All values below are estimates from a machine-learned model of what the named method would give, not calculations or measurements. Some random noise has been added.

With the estimated HSE06 functional, the neutral-pair binding energy for SiGe, ordered as zinc blende (the real alloy is random) containing the Mg-on-Ge substitution and the C interstitial as nearest neighbours works out to 2.5 eV.
Result for the 1NN complex of the Ni interstitial with Ta at a site normally held by Ge in Ge, estimated HSE06 level, defect-pair binding energy (all species neutral, positive for attraction): 2.05 eV.
For Ga substituting for B adjacent to one F atom in an interstitial position in zinc-blende BAs, the estimated HSE06 pair binding energy (neutral charge states, negative if unbound) is 0.11 eV.
For a layer of Os(0001) on a substrate of PdCoO2(01-12) (delafossite structure) with F at an areal density of 10.2 nm^-2 sandwiched between them (remark: this method has passed no lab check, and failed one on pairs that react), the relaxed work of adhesion expected from estimated r2SCAN+rVV10 is 1.41 J/m².
The relaxed adhesion energy (work per area to split the interface, minimized over which surface keeps the impurity) that estimated r2SCAN assigns to the Cd(0001)/B-ended aluminium diboride-type AlB2(0001) boundary decorated with P at an areal density of 7.4 nm^-2 (remark: not checked against measurements) is 0.2 J/m².
For CoSi2 on Si(111) with an interstitial C atom at the interface (remark: an idealized interface), the segregation energy (negative when the best interface site is more stable than a site inside the semiconductor) at the estimated r2SCAN level of theory is -1.8 eV.
Checked the estimated HSE06 pairwise binding energy for the nearest-neighbour pair of one Sb atom in place of a host O atom and N substituting for O in In2O3 (Ia-3) (remark: all defects neutral) and got 1.5 eV.
The estimated r2SCAN result for the segregation energy (negative when the best interface site is more stable than a site inside the semiconductor) of an interstitial Li atom at the FeB4/SiGe(001) interface (remark: an idealized interface) is about -0.6 eV.
If estimated HSE06 is used for orthorhombic Si2N2O in which a vacancy on the N sublattice has captured a single Ni interstitial, the resulting neutral-pair binding energy (positive when the pair is more stable than its separate neutral parts) is about 4.99 eV.
If you need the segregation energy (energy change on moving the dopant from inside the semiconductor to its most stable interface site) for the amorphous La0.8Si0.2O1.6/Si(001) heterointerface hosting Sn on a host lattice site (remark: an idealized interface; a learned potential made the glass), estimated r2SCAN gives 0.0 eV.
The estimated HSE06 data give the neutral complex binding energy for the 1NN complex of a single Hf vacancy with Na substituting for Zr in Hf0.5Zr0.5O2 in hafnia's polar orthorhombic form, with Hf and Zr in alternate (001) planes as -0.1 eV.
With estimated r2SCAN, the solute segregation energy (energy with the dopant at its preferred interface site less that with it in the semiconductor) for S occupying one Ge site at an interface site in the Nb/Ge(111) stack (remark: an idealized interface) is about -3.4 eV.
The estimated HSE06 functional places the stepwise interstitial binding energy for the defect in Ge made by adding a single Hf interstitial to a single N3V defect (remark: all defects neutral) at 4.6 eV.
In this work, the relaxed separation energy per unit area for LiF(110) (rock salt structure) covered first with 2.7 atoms/nm² of B and then with Cu(111) (remark: this method failed a lab check: a work of adhesion's change between two substrates) at the estimated r2SCAN+rVV10 level is about 0.92 J/m².
For a complex of substitutional Pt on the Zn site and Zr substituting for Zn at nearest-neighbour separation in ZnSe, we find the estimated HSE06 binding energy (neutral pair relative to its separate neutral parts, positive if bound) to be 2.3 eV.
If you need the segregation energy (best interface site versus semiconductor bulk, negative values favour pile-up) for Mg occupying one Si site at an interface site in the NbSi2 (CrSi2 type)/SiGe(001) stack (remark: an idealized interface), estimated r2SCAN gives about -2.13 eV.
